ML estimates for possibly hypothetical materials (not simulated directly):

glassy As9Ge31Sn30Te30 / ML-r2SCAN+D3 (remark: a learned potential made the glass) / ΔE_form 0.0 eV per atom
NbO4Ti (P21/c, no. 14), neutral V(Nb), Nb-rich regime / ML-r²SCAN / E_form 3.2 eV
LiAg (Fd-3m), (331) surface / ML-r²SCAN / vacuum work function 3.3 eV
V6GeAs (Pm-3), (201) surface / ML-r²SCAN / vacuum work function 4.2 eV